Output of a DFT surrogate for real and hypothetical materials (not first-principles results).

Pt(001)–Al2SiO5(101) interface by ML-r²SCAN+rVV10 (remark: this method failed a lab check) => reversible work per unit area to separate the interface into two free surfaces 0.94 J m⁻²
Bi(0001)–PdCoO2(01−12) interface by ML-r²SCAN+rVV10 (remark: this method failed a lab check) => reversible work per unit area to separate the interface into two free surfaces 0.84 J m⁻²